These calculated values have been blurred a little, so none is exact

A nearest-neighbor pair of a copper interstitial and gallium on the aluminum site in α-Al2O3 was studied in approximate HSE06, where its distance of the +2/+1 level below the conduction band equals 5.43 eV.

A vacancy left by a missing C atom directly beside the Si-on-C substitution in 4H-SiC was studied in approximate HSE06 (remark: Si_C–v_C can rearrange into a lower defect), where its energy gain upon Si_C(0) + v_C(-1) → Si_C–v_C(-1) equals 1.38 eV.

Ti in place of one Hf atom next to Zr in place of one Hf atom in HfO2 (Pca21) was studied in approximate HSE06, where its transition level above valence band (+1/0) equals 0.52 eV.

Within approximate r2SCAN, the +1 state of Ag(i) in GeO2 (P42/mnm) (rutile) is found to have a migration barrier (along [0 0 1]) of 0.29 eV.